A fitted model's guesses for real and hypothetical materials (not simulated directly).

Mo3Ca10 (P63/mmc), migration of the calcium interstitial, path: the easiest / ML-r2SCAN on a learned potential's paths / migration barrier: 0.22 eV
Sm2TiO5 (Pnma), oxygen vacancy diffusion, ion charge: -2, path: the easiest / ML-HSE06 on a learned potential's paths / migration barrier: 0.62 eV
Rb2UWSb2O12 (P2), migration of the tungsten interstitial, ion charge: 3, path: the easiest / ML-HSE06 on a learned potential's paths / migration barrier: 1.85 eV
Ni2CdSiTe4 (I-42m), nickel vacancy diffusion, ion charge: 1, path: the easiest / ML-r2SCAN+rVV10 on a learned potential's paths / migration barrier: 1.21 eV
La2ScSi2 (P4/mbm), migration of the lanthanum interstitial, path: the easiest / ML-r2SCAN on a learned potential's paths / migration barrier: 0.33 eV
AgZn2GaS4 (I-42m), silver vacancy diffusion, ion charge: 1, path: the easiest / ML-r2SCAN on a learned potential's paths / migration barrier: 1.36 eV
SnAl7 (P-43m), Al migration by the vacancy mechanism, path: the easiest / ML-r2SCAN on a learned potential's paths / migration barrier: 0.55 eV
Ra2TiO4 (P21/c), radium vacancy diffusion, ion charge: 2, path: the easiest / ML-HSE06 on a learned potential's paths / migration barrier: 1.49 eV
La5CuAs3 (P63/mcm), La migration by the vacancy mechanism, path: the easiest / ML-r2SCAN+rVV10 on a learned potential's paths / migration barrier: 0.90 eV
Ba3AlGe2 (Pnma), Ba migration by the interstitial mechanism, path: the easiest / ML-r2SCAN on a learned potential's paths / migration barrier: 0.41 eV
TlIn5S6 (P21/m), migration of the sulfur interstitial, path: the easiest / ML-r2SCAN+rVV10 on a learned potential's paths / migration barrier: 1.38 eV
SnS2 (P-3m1), sulfur vacancy diffusion, ion charge: -2, path: the easiest / ML-HSE06 on a learned potential's paths / migration barrier: 1.26 eV
Fr3CuF6 (P-1), fluorine vacancy diffusion, ion charge: -1, path: the easiest / ML-r2SCAN on a learned potential's paths / migration barrier: 0.41 eV
ordered LiTa0.125Nb0.875S3 (R3), lithium vacancy diffusion, ion charge: 1, path: the easiest / ML-r2SCAN on a learned potential's paths / migration barrier: 0.76 eV
Rb2BrClF8 (Immm), fluorine vacancy diffusion, ion charge: -1, path: the easiest / ML-r2SCAN on a learned potential's paths / migration barrier: 0.37 eV
Tc4Os2CN (P-6m2), nitrogen vacancy diffusion, path: the easiest / ML-r2SCAN on a learned potential's paths / migration barrier: 3.04 eV